Surrogate-model predictions

When a nearest-neighbor Sn<sub>Ge</sub>–Te<sub>Ge</sub> pair in diamond-cubic Ge is calculated with estimated HSE06, the complex binding energy ((Sn<sub>Ge</sub>–Te<sub>Ge</sub>)[2+] from Sn<sub>Ge</sub>[0] + Te<sub>Ge</sub>[2+], isolated defects minus complex) is 0.06 eV.
When a nearest-neighbor Be<sub>Hf</sub>–Cu<sub>Hf</sub> pair in HfZrO<sub>4</sub> (space group No. 7) (an ordered alloy) is calculated with ML-estimated HSE06 (remark: shallow levels aren't counted), the trap depth E<sub>c</sub> − E<sub>t</sub> (+/0) is 4.9 eV.
When a nearest-neighbor Al<sub>Si</sub>–Be<sub>Si</sub> pair in β-Si<sub>3</sub>N<sub>4</sub> is calculated with surrogate HSE06 (remark: shallow levels aren't counted), the trap level E<sub>t</sub> − E<sub>v</sub> (2−/3−) is 2.49 eV.
When a nearest-neighbor Ca<sub>In</sub>–v<sub>In</sub> pair in c-In<sub>2</sub>O<sub>3</sub> is calculated with ML-HSE06, the complex binding energy (E<sub>F</sub> at midgap, isolated defects minus complex) is 0.73 eV.
When Cd interstitial migration in BN (space group No. 194) (hexagonal, neutral) is calculated with ML-predicted r2SCAN, the migration barrier is 0.07 eV.
We ran ML-predicted HSE06 on a nearest-neighbor Re<sub>Al</sub>–Ni<sub>i</sub> pair in w-AlN (remark: shallow levels aren't counted) and found that its trap level E<sub>t</sub> − E<sub>v</sub> (−/2−) is 5.47 eV.
When a nearest-neighbor P<sub>C</sub>–Zr<sub>C</sub> pair in C (space group No. 227) is calculated with surrogate HSE06, the complex binding energy (neutral pair from neutral constituents, isolated defects minus complex) is -1.12 eV.
We ran ML-estimated r2SCAN on Sn interstitial migration in Si (space group No. 227) (diamond-cubic, -1 charge state) and found that its migration barrier is 0.82 eV.
We ran estimated HSE06 on C on N's site next to interstitial Mn in Si2N2O (space group Cmc21) (remark: shallow levels aren't counted) and found that its trap level E<sub>t</sub> − E<sub>v</sub> (−/2−) is 6.38 eV.
We ran estimated HSE06 on a nearest-neighbor Mn<sub>Hf</sub>–v<sub>O</sub> pair in monoclinic HfO<sub>2</sub> (space group No. 14) (remark: shallow levels aren't counted) and found that its trap level E<sub>t</sub> − E<sub>v</sub> (2−/3−) is 5.05 eV.
When Cd on Sn's site next to Si on Sn's site in rutile SnO2 (space group P42/mnm) is calculated with ML-predicted HSE06, the complex binding energy (neutral pair from neutral constituents, isolated defects minus complex) is 0.87 eV.
When Nb interstitial migration in InP (space group No. 216) (zinc-blende, +4 charge state) is calculated with ML-r2SCAN, the migration barrier is 2.06 eV.
We ran ML-predicted HSE06 on La on Ga's site next to interstitial H in InGaZnO4 (space group P2/m) (an ordered alloy) (remark: shallow levels aren't counted) and found that its trap level E<sub>t</sub> − E<sub>v</sub> (2+/+) is 0.04 eV.
When Mn interstitial migration in ZrO<sub>2</sub> (space group No. 137) (tetragonal, +2 charge state) is calculated with surrogate r2SCAN, the migration barrier is 2.05 eV.
We ran estimated HSE06 on a nearest-neighbor Re<sub>W</sub>–Si<sub>Se</sub> pair in 2H-WSe<sub>2</sub> and found that its complex binding energy ((Re<sub>W</sub>–Si<sub>Se</sub>)[0] from Re<sub>W</sub>[+] + Si<sub>Se</sub>[−], isolated defects minus complex) is 0.76 eV.
We ran ML-predicted r2SCAN on diffusion of the Ba<sub>Ta</sub>-v<sub>Ta</sub> complex in Ta (space group No. 229) (bcc) and found that its migration barrier is 1.44 eV.
When a nearest-neighbor Zn<sub>Si</sub>–Cu<sub>i</sub> pair in α-quartz SiO<sub>2</sub> (space group No. 154) is calculated with ML-estimated HSE06 (remark: shallow levels aren't counted), the trap level E<sub>t</sub> − E<sub>v</sub> (0/−) is 2.52 eV.
When H interstitial migration in ZnO (space group No. 186) (wurtzite, -1 charge state) is calculated with surrogate r2SCAN, the migration barrier is 1.02 eV.
We ran surrogate HSE06 on Pt interstitial migration in ZnSe (space group No. 216) (zinc-blende, neutral) and found that its migration barrier is 0.73 eV.
When Hf on Mg's site next to Zr on Mg's site in MgO (space group Fm-3m) is calculated with estimated HSE06 (remark: shallow levels aren't counted), the trap level E<sub>t</sub> − E<sub>v</sub> (4+/3+) is 3.8 eV.
We ran ML-HSE06 on a nearest-neighbor Be<sub>Cd</sub>–Hf<sub>Cd</sub> pair in zinc-blende CdTe and found that its complex binding energy (neutral pair from neutral constituents, isolated defects minus complex) is 0.09 eV.
We ran ML-HSE06 on a nearest-neighbor Hf<sub>B</sub>–Ta<sub>B</sub> pair in cubic BAs and found that its complex binding energy (E<sub>F</sub> at midgap, isolated defects minus complex) is -0.1 eV.
We ran ML-predicted HSE06 on a nearest-neighbor H<sub>i</sub>–N<sub>i</sub> pair in rutile GeO<sub>2</sub> (space group No. 136) (remark: shallow levels aren't counted) and found that its trap level E<sub>t</sub> − E<sub>v</sub> (2+/+) is 1.42 eV.
When Al on Si's site next to Ba on Ge's site in zinc-blende SiGe (space group F-43m) (an ordered alloy) is calculated with ML-predicted HSE06, the complex binding energy ((Al<sub>Si</sub>–Ba<sub>Ge</sub>)[−] from Al<sub>Si</sub>[−] + Ba<sub>Ge</sub>[0], isolated defects minus complex) is 0.5 eV.
When a nearest-neighbor N<sub>O</sub>–N<sub>i</sub> pair in anatase (TiO<sub>2</sub>) is calculated with estimated HSE06, the complex binding energy (E<sub>F</sub> at the CBM, isolated defects minus complex) is 0.34 eV.
When a nearest-neighbor Fe<sub>Ga</sub>–Cu<sub>i</sub> pair in β-Ga<sub>2</sub>O<sub>3</sub> (space group No. 12) is calculated with ML-predicted HSE06 (remark: shallow levels aren't counted), the trap level E<sub>t</sub> − E<sub>v</sub> (+/0) is 3.15 eV.
We ran estimated HSE06 on a nearest-neighbor Fe<sub>Ga</sub>–Si<sub>As</sub> pair in ZB GaAs (remark: shallow levels aren't counted) and found that its trap level E<sub>t</sub> − E<sub>v</sub> (0/−) is 0.2 eV.
We ran ML-HSE06 on a nearest-neighbor F<sub>i</sub>–O<sub>i</sub> pair in 3C-SiC (space group No. 216) and found that its complex binding energy ((F<sub>i</sub>–O<sub>i</sub>)[+] from F<sub>i</sub>[+] + O<sub>i</sub>[0], isolated defects minus complex) is 1.3 eV.
We ran estimated HSE06 on a nearest-neighbor N<sub>O</sub>–Sc<sub>Al</sub> pair in sapphire (Al<sub>2</sub>O<sub>3</sub>) and found that its complex binding energy ((N<sub>O</sub>–Sc<sub>Al</sub>)[4+] from N<sub>O</sub>[3+] + Sc<sub>Al</sub>[+], isolated defects minus complex) is 0.53 eV.
We ran surrogate HSE06 on P migration by the interstitial mechanism in GaSb (space group F-43m) (zinc-blende, charge +1) and found that its migration barrier is 0.7 eV.
When S interstitial migration in Cu<sub>2</sub>O (space group No. 224) (cuprite, -2 charge state) is calculated with surrogate r2SCAN, the migration barrier is 0.4 eV.
We ran ML-estimated HSE06 on a nearest-neighbor Ga<sub>Si</sub>–Si<sub>Hf</sub> pair in zircon-type HfSiO<sub>4</sub> (remark: shallow levels aren't counted) and found that its trap level E<sub>t</sub> − E<sub>v</sub> (2+/+) is 0.24 eV.